Estimates, from a fitted model

Columns: ML-estimated stiffness coefficient C11 [GPa]; ML-estimated Debye temperature Θ_D [kelvin]; ML-estimated mean atomic volume [Å³]; ML-estimated formation enthalpy [eV/at.]; ML-estimated bulk modulus [GPa]
Al0.76Co6.32W0.88Ir0.04: 287 457 11.58 -0.09 210
NdAgSe2: 92 210 25.1 -1.40 57
GeGa2: 86 288 19.81 -0.02 63
Eu0.8Ba0.2O (space group Fm-3m): 168 326 17.73 -3.13 100
GaCo3: 220 368 11.72 -0.17 180
Cd13Lu: 102 200 21.7 -0.09 57
Ag0.96Mg0.04: 124 227 17.09 -0.02 100
MnNb2Pb3O9: 158 326 13.66 -2.16 110